ML-r²SCAN gives Ta4NbC5 [P63/mmc] an enthalpy of formation of -0.66 eV/atom.
ML-r²SCAN+rVV10 predicts that the Mg-terminated potassium magnesium fluoride (001) (cubic perovskite type)–copper(111) interface (remark: this method failed a lab check) has an interfacial cleavage energy of 0.49 J m⁻².
ML-r²SCAN gives the yttrium iridium selenide Y7Ir2Se2 [No. 44] a bulk modulus of 72 GPa.
ML-r²SCAN gives one iron and one copper atom with their lattice sites swapped in Fe7CoCu56 intermetallic [No. 1] (charge: 0) a swap energy ΔE_swap for two nearby atoms of -0.20 eV.
ML-r²SCAN+rVV10 predicts that Tb3Dy2Te6 [C2/m] has an enthalpy of formation of -1.66 eV/atom.
ML-HSE06 predicts that KAgNd2V4O14 [P2] has an enthalpy of formation of -2.64 eV/atom.
ML-HSE06 gives the strontium magnesium oxide SrMgO2 [No. 123] an ε_∞ of 3.45.
ML-r²SCAN+rVV10 gives Hg8CuAs8P7 [No. 8] a bulk modulus of 33.3 GPa.
ML-r²SCAN+rVV10 gives amorphous 37.9Nb2O5-62.1GeO2 (mol%) (remark: a learned potential made the glass) a per-atom formation energy of -2.37 eV/atom.
ML-HSEsol predicts that MgGeN2 [Pna21] has an estimated electronic band gap of 4.19 eV.
ML-r²SCAN gives the lithium cadmium silver antimonide Li4Cd2Ag8Sb3 [No. 119] a bulk modulus of 65 GPa.
ML-r²SCAN+rVV10 gives Sr3Mg2Po4Pt3 [No. 2] (at a temperature of 300 K) an isotopically pure κ_ph of 0.64 W m⁻¹ K⁻¹.
ML-HSE06 gives the (1 0 0) face of cesium aluminum selenide Cs3AlSe3 [No. 14] (from the bulk band edges) an ionization energy of 3.97 eV.
ML-r²SCAN predicts that amorphous 54.7Al2O3-29.1TiO2-11.1Nb2O5-5.1La2O3 (mol%) (remark: a learned potential made the glass) has a static k value of 14.3.
ML-r²SCAN gives the (2 0 -1) face of barium strontium tin sulfide BaSrSnS3 [No. 14] (from the bulk band edges) an ionization energy of 4.21 eV.
ML-r²SCAN+rVV10 predicts that amorphous La89Al11 oxynitride with 14% N (remark: a learned potential made the glass) has a mass density (ρ) of 5.98 g/cc.